Surrogate-model predictions

At the ML-estimated r²SCAN+rVV10 level, a Nb3Ge(100)/ScS(100) stack shows a work of separation per unit area of 2.02 J/m^2.
According to ML-estimated r²SCAN+rVV10, a Nb4N5(001)/BaHBr(001) stack (remark: this method failed a lab check: work of separation) has a work of separation per unit area of 0.51 J/m^2.
According to ML-estimated r²SCAN+rVV10, a MnBi(10-10)/Li(110) stack has a work of separation per unit area of 1.52 J/m^2.
According to ML-estimated r²SCAN+rVV10, P-3m1 Sm2O2S(01-11) on R-3m RbErS2(10-11) has a work of separation per unit area of 0.8 J/m^2.
At the ML-estimated r²SCAN+rVV10 level, a Hf5Al3N(10-10)/YPd3(100) stack shows a work of separation per unit area of 4.13 J/m^2.
At the ML-estimated r²SCAN+rVV10 level, Pnma BaH2(100) on Fm-3m Ba2MgWO6(100) shows a work of separation per unit area of 1.85 J/m^2.
At the ML-estimated r²SCAN+rVV10 level, the Cr(110)–SiO2(001) (α-cristobalite type) interface (remark: this method failed a lab check: a work of adhesion's change between two substrates) shows an interface separation energy of 2.47 J/m^2.
According to ML-estimated r²SCAN+rVV10, a ZrTe3(001)/TiGe2(111) stack has a work of separation per unit area of 0.57 J/m^2.
According to ML-estimated r²SCAN+rVV10, a WP2(010)/Ag(110) stack has a work of separation per unit area of 1.46 J/m^2.
According to ML-estimated r²SCAN+rVV10, an InSe(0001) (P63/mmc)/tetragonal ZrO2(100) stack has a work of separation per unit area of 0.49 J/m^2.
At the ML-estimated r²SCAN+rVV10 level, the Ti(0001)–fluorite-type CdF2(111) interface (remark: this method failed a lab check: a work of adhesion's change between two substrates) shows an interface separation energy of 3.17 J/m^2.
According to ML-estimated r²SCAN+rVV10, an AlB2-type YSi2(10-11)/Pd(111) stack has a work of separation per unit area of 3.8 J/m^2.
At the ML-estimated r²SCAN+rVV10 level, a SrAg5(0001)/Pt(100) stack shows a work of separation per unit area of 3.61 J/m^2.
According to ML-estimated r²SCAN+rVV10, Fm-3m ZrB12(100) on F-43m BeSe(100) (remark: this method failed a lab check: work of separation) has a work of separation per unit area of 1.75 J/m^2.
According to ML-estimated r²SCAN+rVV10, a TiAl(101)/GdTaO4(001) stack (remark: this method failed a lab check: work of separation) has a work of separation per unit area of 1.98 J/m^2.
At the ML-estimated r²SCAN+rVV10 level, a Cr3C2(001)/TbN(100) stack (remark: this method failed a lab check: work of separation) shows a work of separation per unit area of 2.86 J/m^2.
According to ML-estimated r²SCAN+rVV10, an α-W(111)/CaI2(0001) stack (remark: this method failed a lab check: work of separation) has a work of separation per unit area of 0.5 J/m^2.
At the ML-estimated r²SCAN+rVV10 level, a Nb6C5(110)/hexagonal MoTe2(0001) stack (remark: this method failed a lab check: work of separation) shows a work of separation per unit area of 1.07 J/m^2.
At the ML-estimated r²SCAN+rVV10 level, a ZrSi2(001)/Co2MnGe(100) stack shows a work of separation per unit area of 4.18 J/m^2.
At the ML-estimated r²SCAN+rVV10 level, a Pt(111)/Ca2AsI(0001) stack (remark: this method failed a lab check: work of separation) shows a work of separation per unit area of 0.76 J/m^2.
According to ML-estimated r²SCAN+rVV10, a β-W(111)/Mo3Si(111) stack has a work of separation per unit area of 6.39 J/m^2.
According to ML-estimated r²SCAN+rVV10, a hexagonal NbN(10-10)/AuSn4(110) stack has a work of separation per unit area of 1.16 J/m^2.
According to ML-estimated r²SCAN+rVV10, a BeSe(111)A/Cd2GeAs4(100) stack has a work of separation per unit area of 0.77 J/m^2.
According to ML-estimated r²SCAN+rVV10, a ScB12(111)/YAlO3(110) stack (remark: this method failed a lab check: work of separation) has a work of separation per unit area of 1.96 J/m^2.
At the ML-estimated r²SCAN+rVV10 level, a Tm(10-11)/NiSi(111) stack shows a work of separation per unit area of 3.75 J/m^2.
According to ML-estimated r²SCAN+rVV10, I4/mmm TaNi2(110) on R-3m NaHoS2(0001) (remark: this method failed a lab check: work of separation) has a work of separation per unit area of 1.05 J/m^2.
According to ML-estimated r²SCAN+rVV10, an YB2(11-20)/CrB(010) stack has a work of separation per unit area of 3.98 J/m^2.
According to ML-estimated r²SCAN+rVV10, a ZrSi(111)/YCu5(10-10) stack has a work of separation per unit area of 2.73 J/m^2.
According to ML-estimated r²SCAN+rVV10, a Cu(111)/NbP(101) stack has a work of separation per unit area of 3 J/m^2.
According to ML-estimated r²SCAN+rVV10, a FeAl6(111)/W5Si3(110) stack has a work of separation per unit area of 3.58 J/m^2.
At the ML-estimated r²SCAN+rVV10 level, a Ti3AlN(111)/Ba2BiSbO6(10-11) stack (remark: this method failed a lab check: work of separation) shows a work of separation per unit area of 2.85 J/m^2.
At the ML-estimated r²SCAN+rVV10 level, an InN(0001)B/Li2CeN2(0001) stack shows a work of separation per unit area of 1.69 J/m^2.